Estimates for ideal, clean interfaces

At the estimated r²SCAN+rVV10 level, bcc Mo (110)/rhombohedral RbNdSe2 (0001) (remark: this method failed a lab check: work of separation) shows a work of separation of 0.35 J/m².
According to estimated r²SCAN+rVV10, orthorhombic MgGeN2 (100)/rhombohedral MgCN2 (01-12) has a work of separation of 1.69 J/m².